Machine-learning estimates, not calculations

{"compound": "film of rhombohedral KHoS2(0001) on hexagonal Si3N4(10-10)", "method": "estimated r2SCAN+rVV10", "work of separation [J/m^2]": 0.66}
{"compound": "film of bcc Li(100) on orthorhombic FeAl6(100)", "method": "estimated r2SCAN+rVV10", "work of separation [J/m^2]": 1.82}
{"compound": "CaO(001)–Ce(111) interface", "method": "estimated r2SCAN+rVV10", "remark": "this method failed a lab check: a work of adhesion's change between two substrates", "work of separation [J/m^2]": 1.01}
{"compound": "film of rhombohedral Ge4As2Te7(0001) on rhombohedral Sb2Te2Se(0001)", "method": "estimated r2SCAN+rVV10", "work of separation [J/m^2]": 0.33}
{"compound": "film of hexagonal TiSe(10-10) on cubic RuGe(100)", "method": "estimated r2SCAN+rVV10", "remark": "this method failed a lab check: work of separation", "work of separation [J/m^2]": 1.93}
{"compound": "film of trigonal Ni2In3(0001) on trigonal BaMg2As2(0001)", "method": "estimated r2SCAN+rVV10", "remark": "this method failed a lab check: work of separation", "work of separation [J/m^2]": 1.72}
{"compound": "film of antifluorite Na2Te(111) on SiO2(101) (I-42d)", "method": "estimated r2SCAN+rVV10", "work of separation [J/m^2]": 1.43}
{"compound": "film of orthorhombic SrZnO2(001) on cubic CaF2(111)", "method": "estimated r2SCAN+rVV10", "work of separation [J/m^2]": 1.36}